Surrogate-model predictions

[ML-r2SCAN+rVV10] P63/mmc Ru(0001) on Pnma Cr3C(010): W_sep = 6.35 J/m²
[ML-r2SCAN+rVV10] P-3m1 SrZn2P2(10-11) on top of Fm-3m CaS(100): W_sep = 0.85 J/m²
[ML-r2SCAN+rVV10] P42/n Zr3Si(100) on top of Fd-3m LuRh2(110): W_sep = 4.46 J/m²
[ML-r2SCAN+rVV10] I41/amd YSi2(001) on top of P-3m1 Sm2O2Se(01-11) (remark: this method failed a lab check: work of separation): W_sep = 0.88 J/m²
[ML-r2SCAN+rVV10] Pnma SrCO3(100) on P63/mmc Na3P(0001): W_sep = 0.79 J/m²
[ML-r2SCAN+rVV10] P-6m2 MoP(10-10) on top of P-4m2 HgCdTe2(001) [zincblende (100)] (remark: this method failed a lab check: work of separation): W_sep = 0.61 J/m²
[ML-r2SCAN+rVV10] Fm-3m Co(100) on top of Pm-3m SmRh(100): W_sep = 3.84 J/m²
[ML-r2SCAN+rVV10] P63/mmc Lu(10-10) on top of P4/nmm HfSiS(001): W_sep = 1.92 J/m²
[ML-r2SCAN+rVV10] Fd-3m LaRu2(110) on top of Ia-3 Dy2O3(110) (remark: this method failed a lab check: work of separation): W_sep = 2.07 J/m²
[ML-r2SCAN+rVV10] TiAl(101) on a niobium monoxide-type NbO(110) substrate (remark: this method has passed no lab check, and failed one on pairs that react): W_sep = 3.19 J/m²
[ML-r2SCAN+rVV10] I41/amd Sn(101) on Pna21 ZnCl2(010) (remark: this method failed a lab check: work of separation): W_sep = 0.47 J/m²
[ML-r2SCAN+rVV10] R32 Ni3S2(10-11) on I4/mmm TiH2(101): W_sep = 1.67 J/m²
[ML-r2SCAN+rVV10] P-3m1 MgAl2C2(0001) on top of Pnna BiNbO4(010): W_sep = 1.05 J/m²
[ML-r2SCAN+rVV10] Fd-3m La2Zr2O7(110) on top of P-3m1 Li2CeP2(10-11): W_sep = 0.79 J/m²
[ML-r2SCAN+rVV10] F-43m YPtSb(110) on top of Pm-3m CsPbF3(110): W_sep = 1.17 J/m²
[ML-r2SCAN+rVV10] P63/mmc Cr2AlC(0001) on P3121 GaPO4(10-10) (remark: this method failed a lab check: work of separation): W_sep = 1.42 J/m²
[ML-r2SCAN+rVV10] P-6m2 WN(10-10) on top of P21/m Bi2In4S9(100) (remark: this method failed a lab check: work of separation): W_sep = 0.38 J/m²
[ML-r2SCAN+rVV10] P4/mbm V3B2(201) on top of I-42d CdSiAs2(110) (remark: this method failed a lab check: work of separation): W_sep = 2.26 J/m²
[ML-r2SCAN+rVV10] Cmc21 Si2N2O(100) on top of Fm-3m Ba2MgWO6(111): W_sep = 1.32 J/m²
[ML-r2SCAN+rVV10] P63/mmc Ta4AlC3(0001) on top of R-3m SrSn2As2(0001): W_sep = 1.75 J/m²
[ML-r2SCAN+rVV10] Ga(010) on a Si-terminated FeSi-type CoSi(111) substrate (remark: this method has passed no lab check, and failed one on pairs that react): W_sep = 2.93 J/m²
[ML-r2SCAN+rVV10] Pm-3n V3Sb(110) on top of R-3 Mo3Te4(11-20): W_sep = 2.97 J/m²
[ML-r2SCAN+rVV10] Fm-3m Au(111) on top of Fm-3m Ac(111): W_sep = 2.77 J/m²
[ML-r2SCAN+rVV10] C2/c GdNbO4(010) on I4/mmm Ca2ZnN2(110): W_sep = 0.67 J/m²
[ML-r2SCAN+rVV10] Cmc21 WP2(021) on top of Pbca ZnSb(100) (remark: this method failed a lab check: work of separation): W_sep = 0.92 J/m²
[ML-r2SCAN+rVV10] Ibam SiSe2(010) on top of Pna21 BiInO3(110): W_sep = 0.28 J/m²
[ML-r2SCAN+rVV10] Pm-3m Ti3InN(110) on top of Im-3m Ta(100): W_sep = 4.47 J/m²
[ML-r2SCAN+rVV10] I41md NbAs(001) on top of F-43m YPtSb(100) (remark: this method failed a lab check: work of separation): W_sep = 2.88 J/m²
[ML-r2SCAN+rVV10] I4/mmm TiAl3(112) on top of I41/amd Sn(101): W_sep = 1.67 J/m²
[ML-r2SCAN+rVV10] P4/mmm NbRu(110) on top of Cmcm ScGe(001): W_sep = 3.14 J/m²
[ML-r2SCAN+rVV10] Al(001) on a rutile-type OsO2(101) substrate (remark: this method has passed no lab check, and failed one on pairs that react): W_sep = 3.6 J/m²
[ML-r2SCAN+rVV10] Pm-3n Nb3Sn(110) on top of C2/m Hf2Te(001): W_sep = 2.5 J/m²